ML estimates for real and hypothetical materials (not first-principles results):

Calculations on Al9Au20Bi5Ga6Sr10 (P-4m2, No. 115) with ML-r2SCAN yield a plasma frequency of 3.83 eV.